Calculated results with some random noise added

approximate r2SCAN gives the O interstitial, q = -2 in β-Si3N4 a migration barrier (along [0 0 1]) of 0.34 eV.
approximate HSE06 predicts that a complex of Nb replacing a Hf atom and an Y_Hf substitution in monoclinic HfO2 has a neutral complex dissociation energy of 3.78 eV.
approximate r2SCAN predicts that Mo on interstitial sites carrying total charge +2 in Y3Al5O12 in Ia-3d (garnet, unpaired electrons: 2) has an activation energy for migration (in all three dimensions) of 0.85 eV.
approximate HSE06 gives a C atom occupying a Ga site next to an extra, interstitial N atom in wurtzite GaN a binding energy (attraction positive) for C_Ga(+1) + N_i(-1) → C_Ga–N_i(0) of 3.58 eV.
approximate HSE06 predicts that the V_Al-H_i complex in α-Al2O3 in R-3c (remark: the host may rearrange around v_Al–H_i(+1); v_Al can rearrange into a lower defect) has an energy gain upon v_Al(0) + H_i(+1) → v_Al–H_i(+1) of 1.78 eV.
approximate HSE06 gives a complex of bismuth on the silicon site and the silicon vacancy in silicon a location of ε(0/-1) above the valence band edge of 0.64 eV.
approximate HSE06 predicts that the Ca-on-La substitution as a nearest neighbour of a single Mg atom replacing Al in rhombohedral LaAlO3 has a transition level above valence band (0/-2) of 0.76 eV.
approximate HSE06 gives P at a C site paired with Ti at a Si site in 4H-SiC in P63mc (remark: at or just beyond a band edge in HSE06) a ε(0/-1) − E_V of 3.37 eV.
approximate HSE06 gives a nearest-neighbor pair of an In_Sn substitution and an Al_Sn substitution in rutile SnO2 a charge-neutral pair binding energy of 0.64 eV.
approximate HSE06 gives the 1NN complex of the Hf_Si substitutional defect with the O vacancy in α-quartz SiO2 (remark: Hf_Si–v_O(+2) may not be converged) a ε(+2/0) − E_V of 3.43 eV.
approximate HSE06 predicts that S at a site normally held by Ge in the first coordination shell of the H interstitial in diamond-cubic Ge in Fd-3m has a E_B (neutral) of 2.26 eV.
approximate HSE06 gives the Be-on-Ga substitution adjacent to a single Ga vacancy in zinc-blende GaSb in F-43m (remark: Be_Ga–v_Ga(-1) may not be converged) a charge-neutral pair binding energy of -0.1 eV.
approximate r2SCAN gives S_O–V_O pair in the +2 charge state in litharge-type SnO an activation energy for migration (within the (0 0 1) plane) of 0.37 eV.
approximate HSE06 predicts that the Ca_Zr-Nb_Zr complex in monoclinic ZrO2 in P21/c (remark: the host may rearrange around Ca_Zr–Nb_Zr(+1); the host may rearrange around Ca_Zr(0)) has a binding energy of the +1 complex of 0.42 eV.
approximate HSE06 gives Sn on Ga's site next to interstitial H in β-Ga2O3 in C2/m a binding energy in the neutral charge state of -0.41 eV.
approximate HSE06 predicts that a vacant magnesium site in MgO in Fm-3m has a transition level above valence band (+2/+1) of -0.12 eV.
approximate HSE06 gives Cl on O's site next to Cl on O's site in cuprite Cu2O (remark: the host may rearrange around Cl_O(-1)) a binding energy (attraction positive) for Cl_O(-1) + Cl_O(-1) → Cl_O–Cl_O(-2) of 0.84 eV.
approximate r2SCAN gives Fe atom at an interstitial site [0] in WSe2 (bulk 2H, unpaired electrons: 2) a migration barrier (within the (0 0 1) plane) of 1.19 eV.
approximate HSE06 predicts that the B_N-Mg_B complex in h-BN has a depth of the +2/+1 level below the CBM of 2.88 eV.
approximate HSE06 gives one Ge atom in place of a host Al atom next to Ge occupying one Al site in wurtzite AlN a +2/0 level, VBM-referenced of 4.01 eV.
approximate HSE06 gives the nearest-neighbour configuration of the O vacancy and the Si-on-Zn substitution in wurtzite ZnO a binding energy (positive if they attract) (between neutral defects) of -0.64 eV.
approximate HSE06 gives the V_In defect paired with the Mg-on-In substitution at nearest-neighbour distance in bixbyite In2O3 (remark: the host may rearrange around Mg_In–v_In(+1); the host may rearrange around v_In(+1)) a pair binding energy (Mg_In(0) + v_In(+1) → Mg_In–v_In(+1)) of 1.12 eV.
approximate HSE06 gives P on Ge's site next to Si on Ge's site in alpha-quartz GeO2 in P3121 a neutral-state association energy of -0.45 eV.
approximate HSE06 predicts that tantalum replacing a hafnium atom next to an extra, interstitial hydrogen atom in HfZrO4 in Pc (an ordered alloy) (remark: some electrons of Ta_Hf–H_i(-5) may be the host's own; Ta_Hf–H_i(-5) may not be converged; some electrons of Ta_Hf(-4) may be the host's own) has a binding energy for Ta_Hf(-4) + H_i(-1) → Ta_Hf–H_i(-5) of 0.43 eV.